Predictions of a model fitted to DFT for possibly hypothetical materials

PtZnBaTe$_3$ (Pnma, no. 62), temperature: 300 by ML-DFT (r2SCAN) -> mean lattice thermal conductivity with one isotope of each element at 300 K by the Boltzmann equation in r2SCAN 0.93 W/(m K)
ReNd$_2$O$_4$Cl$_2$ (Cmmm, no. 65), (100) surface by ML-r²SCAN+rVV10 (remark: 4f levels left out) -> ionization energy 5.74 eV
β-Al$_{0.5}$In$_{0.25}$Ga$_{1.25}$O$_3$/β-AlIn$_{0.25}$Ga$_{0.75}$O$_3$ heterojunction, pseudomorphic on β-Al$_{0.5}$Ga$_{1.5}$O$_3$($\bar{2}$01) by an ML model of a dielectric-dependent hybrid+SOC (remark: this method failed a lab check) -> electron barrier from the first layer into the second 0.37 eV
Ru$_9$NiFe$_9$Cr$_2$Sc$_4$ (P1, no. 1) by ML-DFT (r2SCAN) -> shear modulus 78 GPa
Ga$_2$Ta$_3$Ca$_5$CN$_3$ (P4mm, no. 99), (100) surface by ML-r²SCAN+rVV10 -> work function 3.06 eV
ErPt2 on InGaAs2(001) by ML-DFT (r2SCAN) -> interface energy 0.45 J/m²
In$_{31}$GdO$_{48}$ (P1, no. 1) by ML-DFT (r2SCAN) -> estimated band gap 1.56 eV
Ac(111) on top of Cu$_3$PSe$_4$(010) by ML-r²SCAN+rVV10 with HSE06 band edges (remark: this method failed a lab check) -> electron barrier 0.45 eV
Mg$_3$Cs$_2$Se$_4$ (P$\bar{4}$m2, no. 115) by ML-r²SCAN+rVV10 -> estimated band gap 3.00 eV
AlV$_6$As (Pm$\bar{3}$, no. 200), (201) surface by ML-DFT (r2SCAN) -> work function 4.21 eV
Sn$_2$Mg$_2$Ca (I4/mmm, no. 139), (105) surface by ML-DFT (r2SCAN) -> work function 3.67 eV
K$_5$Ge$_2$Se$_5$ (P$\bar{1}$, no. 2) by ML-r²SCAN+rVV10 -> mean electron effective mass 1.24 m_e